Surrogate-model predictions

{"compound": "V2AlC(0001)/RbSmS2(10-14) interface", "method": "ML-predicted r²SCAN+rVV10", "remark": "this method failed a lab check: work of separation", "work of separation [J/m²]": 1.97}
{"compound": "R-3m Sb(0001) on I-42m Cu2CdSiTe4(110)", "method": "ML-predicted r²SCAN+rVV10", "remark": "this method failed a lab check: work of separation", "work of separation [J/m²]": 0.35}
{"compound": "AlInP2(112) [zincblende (110)]/BaHI(001) interface", "method": "ML-predicted r²SCAN+rVV10", "work of separation [J/m²]": 0.22}
{"compound": "P-3m1 Ni2In3(01-11) on Pm-3n Nb3Au(111)", "method": "ML-predicted r²SCAN+rVV10", "work of separation [J/m²]": 3}
{"compound": "YGa2(10-11)/InGaP2(100) [zincblende (110)] interface", "method": "ML-predicted r²SCAN+rVV10", "remark": "this method failed a lab check: work of separation", "work of separation [J/m²]": 1.55}
{"compound": "Xe(100)/Sc2Te3(001) interface", "method": "ML-predicted r²SCAN+rVV10", "work of separation [J/m²]": 0.17}
{"compound": "FeB-type HfSi(111)–Ti(0001) interface", "method": "ML-predicted r²SCAN+rVV10", "remark": "this method has passed no lab check, and failed one on pairs that react", "work of separation [J/m²]": 4.13}
{"compound": "Pd3Sn(111)/SrCaSi(001) interface", "method": "ML-predicted r²SCAN+rVV10", "remark": "this method failed a lab check: work of separation", "work of separation [J/m²]": 1.95}